formula & space group & theory & formation enthalpy [eV/atom] \\
\hline
RaC5PO3NH6Cl2 & P21/c, monoclinic & ML-r²SCAN+D4 & -0.92 \\